| compound | symmetry | method | remark | result |
|---|---|---|---|---|
| LaMg5Ni2 | Immm | ML-LDA | - | shear elastic modulus 24.4 GPa |
| Ba0.5Pb0.5SnO3/La0.5Y0.5Al0.75Lu0.25O3 heterojunction grown on La0.5Y0.5ScO3(001) | - | an ML model of a dielectric-dependent hybrid + spin-orbit coupling | this method failed a lab check | conduction-band edge of the second layer above that of the first layer 3.61 eV |
| Rh3Cr5Sc2Y5O30 | C2/m | ML-r2SCAN | - | bulk modulus B 140 GPa |
| Pm-3m NbO(110) on I-42m Cu2ZnGeS4(110) | - | ML-r2SCAN+rVV10 with HSE06 band edges | this method failed a lab check | barrier height ΦBn 0.59 eV |
| amorphous Ta0.53Lu0.4Si0.07O2.065 | - | ML-r2SCAN | a learned potential made the glass | εs 15.5 |
| Na3CeBi2Se6 | C2/m | ML-r2SCAN+rVV10 | - | effective mass of a hole (m*h) 30.9 m_0 |
| amorphous BaSrAlBOxNy (Ba:Sr:Al:B = 42:41:13:4, O:N = 68:32) | - | ML-r2SCAN+rVV10 | a learned potential made the glass | ΔE_form -2.18 eV atom⁻¹ |
| CaSiSb2(110) slab | I-42d | an ML model of the study of adsorption in HSE06+D4 (starting from r2SCAN's structures) | - | CO adsorption energy (HSE06+D4) -0.65 eV |
| amorphous SiLaOxNy (Si:La = 71:29, O:N = 91:9) | - | ML-r2SCAN | a learned potential made the glass | energy of formation per atom -2.97 eV atom⁻¹ |
| MoIn2O6 | P321 | ML-r2SCAN | - | predicted band gap 2.38 eV |
| In0.9375Ga0.0625As0.25P0.75/In0.6875Al0.3125As heterojunction grown on InP(001) | - | ML-HSE06 + spin-orbit coupling | this method failed a lab check | valence-band edge of the first layer above that of the second layer -0.19 eV |
| LaCaBO4 | P6_3 | ML-r2SCAN | - | r2SCAN-BTE orientationally averaged lattice thermal conductivity at 300 K in the isotopically pure limit 2.06 W/(m·K) |